Surrogate-model predictions

P4/nmm NdOCl(001) on F-43m CdS(110)
functional: ML-predicted r2SCAN+rVV10
work of separation: 0.4 J/m²

orthorhombic BaPbO3(110)/cubic CsBr(110) junction
functional: ML-predicted r2SCAN+rVV10
work of separation: 0.53 J/m²